Task: estimate the ML-r2SCAN result for the (001) surface of PdCu3Sb2 (space group P-4m2).
Answer: DFT-r2SCAN CO adsorption energy -0.72 eV

Q: What does ML-r²SCAN+rVV10 give for triclinic C12H23PSe (space group No. 2)?
A: The estimated E_g is 3.65 eV.

Q: What does ML-r2SCAN give for the neutral O vacancy (V_{O}) in monoclinic AgTiTeO6 (space group No. 15) (O-rich)?
A: The formation energy is 1.85 eV.

Task: estimate the ML-r2SCAN result for hexagonal Ta2AlC (space group No. 194) (remark: without LO-TO splitting).
Answer: highest optical phonon frequency at Γ 663 cm⁻¹

Q: What does ML-r²SCAN+rVV10 with HSE06 band edges give for the Cr(110)–cubic perovskite-structured KMgF3(110) interface?
A: The electron Schottky barrier is 3.04 eV.

Q: What does ML-r²SCAN+rVV10 give for amorphous La2O3-HfO2-GeO2 (molar ratio 42.9:38.6:18.6) (remark: a learned potential made the glass)?
A: The density is 6.84 g cm⁻³.

Q: What does ML-r²SCAN+U give for triclinic FeSb2F8 (space group No. 2) (at 300 K)?
A: The lattice thermal conductivity without isotope scattering is 1.15 W m⁻¹ K⁻¹.

Task: estimate the ML-r²SCAN+U+rVV10 and HSE06 result for Rb3Ba2Br9 (space group P63/mmc).
Answer: high-frequency relative permittivity 3.05

Task: estimate the ML-PBEsol+SOC result for orthorhombic VCo3Ni6Ir (space group No. 71).
Answer: ρ(300 K) 21.8 micro-ohm cm

Q: What does ML-r2SCAN give for amorphous Se79Zr12Nb9 oxide (remark: a learned potential made the glass)?
A: The static dielectric constant is 11.9.

Task: estimate the ML-r2SCAN result for Rh and Ni on each other's sites in NiRhB (space group C2/m) (charge: 0).
Answer: total energy change on exchanging the positions of two nearby atoms 0.39 eV

Task: estimate the ML-HSE06 result for the (212) tetragonal BiAl2S4 surface (space group No. 126) (from the bulk band edges).
Answer: ionization potential 6.78 eV